Predictions of a model fitted to DFT for real and hypothetical materials

AuCa$_{3}$Ga$_{2}$ in #65 by ML-r2SCAN → solar absorptivity of the opaque material 29.3 %